Estimated by a model fitted to DFT

{"compound": "hexagonal Co(10-11) grown on TiSi2(010) (Fddd)", "method": "ML-predicted r²SCAN+rVV10", "separation work [J/m2]": 3.93}